Surrogate-model predictions

Crystal, Space group, System, Functional, Remark, Result
amorphous Al40Zr38Hf22 oxynitride with 38% N, -, -, ML-r2SCAN with HSE06's shift, a learned potential made the glass; this method failed a lab check, estimated E_g (Tauc) 3.58 eV
β-Al0.5In0.25Ga1.25O3/β-In0.5Ga1.5O3 interface on β-Al0.25In0.25Ga1.5O3(010), -, -, an ML model of a dielectric-dependent hybrid with spin–orbit coupling, this method failed a lab check, ΔE_v (β-Al0.5In0.25Ga1.25O3 relative to β-In0.5Ga1.5O3) 0.05 eV
calcium metavanadate, No. 12, vanadium self-interstitial, ML-HSE06, further charges may be stable, (+/0) donor level above the valence band 3.16 eV
MgGa2Te4, No. 111, (100) facet, ML-r2SCAN+rVV10, -, surface energy 0.47 J/m²
ordered ScIn2.625Ga0.375Se6, No. 39, -, ML-r2SCAN+rVV10, -, ΔH_f -0.96 eV per atom
"CrHf/a-Al2O3 gate stack, with 7 interfacial O atoms per nm²", -, -, ML-r2SCAN, a learned potential made the glass, rigid work of separation 2.69 J/m²
NaPaP2, R-3m, -, ML-r2SCAN+rVV10, -, static dielectric constant 24.2
a-W13.8Zr7.8Si7.2O71.3, -, -, ML-r2SCAN, a learned potential made the glass, DC dielectric constant 9.5
AgAsSe3, No. 108, -, ML-r2SCAN+rVV10, -, estimated E_gap 0.69 eV
LaCoHf2N4, No. 12, -, ML-r2SCAN, -, ΔH_f -1.45 eV per atom
BaLaMgWO5N, P1, -, ML-r2SCAN, without LO-TO splitting, highest optical phonon frequency at Γ 896 cm-1
Pt2Te3 on diamond(110), -, -, ML-r2SCAN with HSE06 band edges, this method failed a lab check, n-type SBH 3.89 eV
1L BiOCl supported on Mg(10-10), -, -, ML-r2SCAN+rVV10, -, unrelaxed W_sep 0.46 J/m²
AsSeF, No. 186, -, ML-r2SCAN, -, electron band mass 0.42 m_e
ThCoGe, No. 194, -, ML-r2SCAN, -, estimated E_gap 0.00 eV
GeMgNiF6, No. 163, -, ML-r2SCAN+U, without LO-TO splitting, highest optical phonon frequency at Γ 508 cm-1
Ir, Fm-3m, dilute Zn solute, ML-r2SCAN, -, solution enthalpy referenced to the pure solute element -0.20 eV
Mg8CuAg2, No. 12, -, ML-r2SCAN, -, plasma frequency 6.44 eV
"a-Si–Ti–Sc–O–N (30.6 at.% Si, 2.8 at.% Ti, 1.4 at.% Sc, 58.1 at.% O and 7.2 at.% N)", -, -, ML-r2SCAN, a learned potential made the glass, E_form -2.71 eV per atom
NaNdHgTe3, Cm, -, ML-r2SCAN+rVV10, without LO-TO splitting, highest optical phonon frequency at Γ 167 cm-1
Ba2Nb2O7, No. 63, point defect V_Nb, ML-r2SCAN with HSE06 band edges, further charges may be stable, (+/0) donor level above the valence band 1.07 eV
KGd(C2O4)2·2H2O, P6222, -, ML-r2SCAN+rVV10, -, m_h 7.3 m_e
C10H12ClNO3S, No. 2, -, ML-r2SCAN+rVV10, -, electron band mass 7.4 m_e
Pb(111)/BiOCl(001) (matlockite structure) interface, -, -, ML-r2SCAN+rVV10, this method failed a lab check, work of separation 0.28 J/m²
BaY2GeSe2, No. 51, (210) facet, ML-r2SCAN+rVV10, -, surface energy 0.67 J/m²
Zr5Ti3CN6, No. 125, "point defect V_N^0, in the nitrogen-rich limit", ML-r2SCAN, -, E_f 2.92 eV
La2GeB6Rh15, No. 97, -, ML-r2SCAN, -, r2SCAN plasma frequency 2.99 eV
ordered Hf0.5Ti1.5MgC, No. 156, -, ML-r2SCAN, -, shear modulus 62 GPa
Rh(111) on S-ended Ti2SC(0001) (211 MAX structure), -, -, ML-r2SCAN+rVV10, this method failed a lab check, work of separation 2.45 J/m²
Rb2Ca2(SO4)3 langbeinite, -, -, ML-r2SCAN, -, shear modulus 19.7 GPa
BaIn3Bi4, No. 12, "point defect V_In^0, in the indium-rich limit", ML-r2SCAN, -, E_f 0.32 eV
Hg0.4375Zn0.5625S0.875Te0.125/GaAs interface on GaAs(001), -, -, ML-HSE06 with spin–orbit coupling, this method failed a lab check, ΔE_v (Hg0.4375Zn0.5625S0.875Te0.125 relative to GaAs) -0.65 eV